Estimates, from a fitted model

# ML-estimated melting point [K]; ML-estimated Debye temperature θ_D [K]; ML-estimated volume per atom [Å³ per atom]; ML-estimated Young's modulus [gigapascals]
Si3Ni7 | 1400 438 10.97 199
B$_6$Na | 1900 889 9.71 208
KNSeZr | 1600 332 20.3 109
AgCrRh$_2$S$_6$ | 1300 279 17.50 91
Ca$_2$P | 1700 361 27.2 69
Ho$_{26}$P$_9$Ru$_8$ | 1600 223 22.5 108
cubic Na$_3$SbTe$_3$ (P2$_1$3) | 800 156 31.8 22.7
As$_4$Li$_7$Ta | 1300 310 17.96 63